Estimated by a model fitted to DFT

orthorhombic Fe₃Al₂Si₄(001) grown on tetragonal NbRu(101)
functional: ML-predicted r2SCAN+rVV10
work of separation W_sep: 4.15 J/m2

fcc Cu(111) grown on cubic HfC(100)
functional: ML-predicted r2SCAN+rVV10
work of separation W_sep: 2.39 J/m2

hexagonal AuSn(101̄0) grown on face-centered cubic Pd(110)
functional: ML-predicted r2SCAN+rVV10
work of separation W_sep: 3.26 J/m2

tetragonal BAsO₄(100) grown on SiC(100) (F4̄3m)
functional: ML-predicted r2SCAN+rVV10
work of separation W_sep: 2.18 J/m2

CsCl-type VTc(100) grown on cubic HfO₂(111)
functional: ML-predicted r2SCAN+rVV10
remark: this method failed a lab check: work of separation
work of separation W_sep: 2.62 J/m2

Pm-3m HfIr3(111) on Pnnm FeP2(001)
functional: ML-predicted r2SCAN+rVV10
remark: this method failed a lab check: work of separation
work of separation W_sep: 4.5 J/m2

Ga(010)–orthorhombic perovskite-structured CaSnO₃(001) interface
functional: ML-predicted r2SCAN+rVV10
remark: this method failed a lab check: a work of adhesion's change between two substrates
work of separation W_sep: 1.52 J/m2

B1 HoS(100) grown on tetragonal SrMoO₄(001)
functional: ML-predicted r2SCAN+rVV10
remark: this method failed a lab check: work of separation
work of separation W_sep: 1.39 J/m2